MoN(10−10) covered by Co(0001) was studied in ML-r2SCAN+rVV10 (remark: this method failed a lab check), where its work of separation equals 3.02 J/m².